Estimated by a model fitted to DFT

formula	method	remark	work of separation [J/m²]
Cu(111)–bixbyite-structured In2O3(110) interface	ML-estimated r2SCAN+rVV10	this method failed a lab check: a work of adhesion's change between two substrates	1.7
P63/mmc Tc(0001) on P-3m1 PtTe2(0001)	ML-estimated r2SCAN+rVV10	-	2